{"compound": "F₂Hg₂O₃Te", "space_group": "Pnma", "method": "ML-DFT-r2SCAN", "vibrational zero-point energy [meV atom⁻¹]": 47.4}
{"compound": "As₆NiO₂₄Ti₄", "space_group": "P2/m", "method": "ML-r²SCAN+U", "vibrational zero-point energy [meV atom⁻¹]": 78}
{"compound": "B₄Ir₃Mg", "space_group": "P6₃/m", "method": "ML-DFT-r2SCAN", "vibrational zero-point energy [meV atom⁻¹]": 65.4}
{"compound": "CaIn₂O₈Sr₄", "space_group": "I4/mmm", "method": "ML-DFT-r2SCAN", "vibrational zero-point energy [meV atom⁻¹]": 47.4}
{"compound": "O₄SrV", "space_group": "I4̄", "method": "ML-r²SCAN+U", "vibrational zero-point energy [meV atom⁻¹]": 66.3}
{"compound": "Ba₇Ca₂Cd₃Te₁₂", "space_group": "Pbam", "method": "ML-r²SCAN+rVV10", "vibrational zero-point energy [meV atom⁻¹]": 16.7}
{"compound": "In₂O₄Zn", "space_group": "I4₁/amd", "method": "ML-r²SCAN+U", "vibrational zero-point energy [meV atom⁻¹]": 59.9}
{"compound": "Ge₃Ni₂Y₃", "space_group": "Cmcm", "method": "ML-DFT-r2SCAN", "vibrational zero-point energy [meV atom⁻¹]": 28.5}